Estimates for ideal, clean interfaces

1. orthorhombic ScSi(001)/cubic Na₂Se(111) stack: surrogate r2SCAN+rVV10 (remark: this method failed a lab check: work of separation) work of separation 0.42 J/m^2
2. Pnma Sr2Ge(001) on P21/c Sr2B2O5(001): surrogate r2SCAN+rVV10 work of separation 0.94 J/m^2
3. monoclinic NbTe₂(10-1)/trigonal Sb₂Te(0001) stack: surrogate r2SCAN+rVV10 work of separation 0.24 J/m^2
4. Co(0001) on NaCl(110) (rock salt structure): surrogate r2SCAN+rVV10 (remark: this method failed a lab check: a work of adhesion's change between two substrates) work of separation 0.62 J/m^2
5. Pm-3m YPd3(110) on Im-3m Li(110): surrogate r2SCAN+rVV10 work of separation 2.59 J/m^2
6. tetragonal FePt(001)/tetragonal Cu₂CdSiTe₄(103) stack: surrogate r2SCAN+rVV10 (remark: this method failed a lab check: work of separation) work of separation 2.59 J/m^2
7. C15 YNi₂(111)/cubic SrO(100) stack: surrogate r2SCAN+rVV10 (remark: this method failed a lab check: work of separation) work of separation 1.25 J/m^2
8. Mo(110) on YF3(001) (β-YF3 structure): surrogate r2SCAN+rVV10 (remark: this method failed a lab check: a work of adhesion's change between two substrates) work of separation 0.88 J/m^2
9. cubic CaSe(100)/orthorhombic Sr₃P₄(100) stack: surrogate r2SCAN+rVV10 work of separation 0.47 J/m^2
10. cubic CoSi₂(111)/cubic GaP(111)B stack: surrogate r2SCAN+rVV10 (remark: this method failed a lab check: work of separation) work of separation 1.84 J/m^2
11. cubic BaNbO₃(100)/tetragonal BiOCl(001) stack: surrogate r2SCAN+rVV10 (remark: this method failed a lab check: work of separation) work of separation 1.22 J/m^2
12. rhombohedral PdCoO₂(01-12)/cubic RbCl(110) stack: surrogate r2SCAN+rVV10 (remark: this method failed a lab check: work of separation) work of separation 0.46 J/m^2
13. In(101) on WB(112) (α-MoB structure): surrogate r2SCAN+rVV10 (remark: this method has passed no lab check, and failed one on pairs that react) work of separation 1.87 J/m^2
14. Re(0001) on top of NiSi₂(111): surrogate r2SCAN+rVV10 (remark: this method has passed no lab check, and failed one on pairs that react) work of separation 3.98 J/m^2
15. tetragonal Sn(100)/B2 VTc(110) stack: surrogate r2SCAN+rVV10 work of separation 3.1 J/m^2
16. cubic YH₂(111)/hexagonal TaSi₂(0001) stack: surrogate r2SCAN+rVV10 work of separation 2.47 J/m^2
17. Au(001) on top of PbWO₄(001): surrogate r2SCAN+rVV10 (remark: this method failed a lab check: a work of adhesion's change between two substrates) work of separation 0.59 J/m^2
18. orthorhombic HfTe₅(010)/cubic K₂PdCl₆(111) stack: surrogate r2SCAN+rVV10 (remark: this method failed a lab check: work of separation) work of separation 0.2 J/m^2
19. bcc Cs(110)/C15 YNi₂(110) stack: surrogate r2SCAN+rVV10 work of separation 0.78 J/m^2
20. Al3Sc(111) on PbO(001) (litharge structure): surrogate r2SCAN+rVV10 (remark: this method failed a lab check: a work of adhesion's change between two substrates) work of separation 0.52 J/m^2
21. cubic HfPdSn(110)/β-Ba₂TiO₄(10-1) stack: surrogate r2SCAN+rVV10 work of separation 1.88 J/m^2
22. rhombohedral Ni₃C(01-12)/SiO₂(101) (I-42d) stack: surrogate r2SCAN+rVV10 (remark: this method failed a lab check: work of separation) work of separation 2.29 J/m^2
23. Fm-3m NiSi2(111) on Cmmm Nb5B6(010): surrogate r2SCAN+rVV10 work of separation 4.14 J/m^2
24. Pm-3m TiIr3(111) on P-6m2 NbN(10-10): surrogate r2SCAN+rVV10 work of separation 3.06 J/m^2
25. anti-ThCr2Si2-type La₂BiO₂(103)/cubic CaO(100) stack: surrogate r2SCAN+rVV10 (remark: this method failed a lab check: work of separation) work of separation 0.74 J/m^2
26. P-3m1 MgAl2C2(0001) on P4/nmm PrOBr(001): surrogate r2SCAN+rVV10 work of separation 0.3 J/m^2
27. monoclinic Pd₇Se₂(10-1)/cubic PbTe(100) stack: surrogate r2SCAN+rVV10 (remark: this method failed a lab check: work of separation) work of separation 1.35 J/m^2
28. P21212 Pd7Se4(010) on Fm-3m YSb(100): surrogate r2SCAN+rVV10 work of separation 1.82 J/m^2
29. fcc Cu(100)/orthorhombic SiS₂(010) stack: surrogate r2SCAN+rVV10 (remark: this method failed a lab check: work of separation) work of separation 0.53 J/m^2
30. NaTl-type LiGa(110)/rhombohedral KHoS₂(10-14) stack: surrogate r2SCAN+rVV10 (remark: this method failed a lab check: work of separation) work of separation 0.79 J/m^2
31. hexagonal AuSn(0001)/cubic CaTe(100) stack: surrogate r2SCAN+rVV10 (remark: this method failed a lab check: work of separation) work of separation 0.89 J/m^2
32. Ga(010) on top of WO₂(100): surrogate r2SCAN+rVV10 (remark: this method has passed no lab check, and failed one on pairs that react) work of separation 1.48 J/m^2